- Sc₆PdS₄ [Cmcm, #63]: ML-r2SCAN, quasi-harmonic to first order mean linear thermal expansion coefficient at 300 K from r2SCAN 12 ppm/K
- GdPtSbO₆ [P312, #149]: ML-r2SCAN, quasi-harmonic to first order mean linear thermal expansion coefficient at 300 K from r2SCAN 4 ppm/K
- Re₄OsO [Pmm2, #25]: ML-r2SCAN, quasi-harmonic to first order mean linear thermal expansion coefficient at 300 K from r2SCAN 5 ppm/K
- phosphorus [R-3m, #166]: ML-r2SCAN+rVV10, quasi-harmonic to first order mean linear thermal expansion coefficient at 300 K from r2SCAN 13 ppm/K
- Ca₂Pd₃AuGa₄ [P-4m2, #115]: ML-r2SCAN, quasi-harmonic to first order mean linear thermal expansion coefficient at 300 K from r2SCAN 15 ppm/K
- In₆MoO₁₂ [R-3, #148]: ML-r2SCAN meta-GGA mean linear CTE at 300 K 10 ppm/K
- Ac₆IrO₁₂ [R-3, #148]: ML-r2SCAN, quasi-harmonic to first order mean linear thermal expansion coefficient at 300 K from r2SCAN 8 ppm/K
- AuScHfO₅ [P2₁, #4]: ML-r2SCAN, quasi-harmonic to first order mean linear thermal expansion coefficient at 300 K from r2SCAN 5 ppm/K
- ZnMo3O7 [R3]: ML-r2SCAN meta-GGA mean linear CTE at 300 K 4 ppm/K
- Be3Zn6N5 [Pbcn]: ML-r2SCAN meta-GGA mean linear CTE at 300 K 11 ppm/K
- Cs₄MgBi₂ [P2₁/c, #14]: ML-r2SCAN, quasi-harmonic to first order mean linear thermal expansion coefficient at 300 K from r2SCAN 33 ppm/K
- bismuth vanadate [C2/c, #15]: ML-r2SCAN meta-GGA mean linear CTE at 300 K 12 ppm/K